# Values estimated by a neural network for materials that may not exist

crystal	symmetry	method	remark	result
Te$_{0.38}$Se$_{0.36}$Ga$_{0.16}$Sn$_{0.1}$ glass	-	ML-r²SCAN	a learned potential made the glass	ε$_s$ 22.3
monoclinic barium gold oxide (Ba$_4$Au$_2$O)	#11	ML-r²SCAN	-	predicted band-gap energy 0.00 eV
monoclinic rubidium potassium cerium selenide (RbKCeSe$_3$)	#11	ML-HSE06	-	predicted band-gap energy 1.84 eV
orthorhombic Sc$_2$TlIO$_8$	#65	ML-r²SCAN	-	m$_h$ 2.13 m0
YAu/AlN (0001) interface	-	ML-r2SCAN with HSE06 band edges	this method failed a lab check	electron Schottky barrier 2.71 eV
Ta$_{0.54}$Bi$_{0.4}$Y$_{0.06}$O$_{2.04}$ glass	-	ML-r²SCAN	a learned potential made the glass	ε$_s$ 24.0
rhombohedral LaAlO$_3$ (01$\bar{1}$2)/cubic BaSnO$_3$ (110) stack	-	ML-r2SCAN+rVV10 with HSE06 band edges	-	ΔE$_v$ (LaAlO$_3$ relative to BaSnO$_3$) 1.01 eV
tetragonal zirconium chromium indium nitride (Zr$_4$CrIn$_2$N$_2$)	#141	ML-r²SCAN	-	plasma frequency 2.47 eV